Machine-learning estimates, not calculations

zinc-blende GaAs, C on Ga's site next to interstitial Li | ML-predicted HSE06 | neutral binding energy 0.84 eV
HfZrO4 (space group Pc), W_Zr-Mn_i pair, an ordered alloy | ML-estimated HSE06 | binding energy of the complex formed via W_Zr(0) + Mn_i(+1) → W_Zr–Mn_i(+1) 0.87 eV
α-quartz SiO2 (space group P3221), Na_i defect adjacent to an extra Cr atom between lattice sites | ML-HSE06 (remark: shallow levels aren't counted) | ε(+2/+1) − E_V 3.46 eV
4H-SiC, complex of H substituting for C and substitutional B on the C site at nearest-neighbour separation | surrogate HSE06 | stabilization energy of the pair in B_C(-1) + H_C(-1) → B_C–H_C(-2) 0.08 eV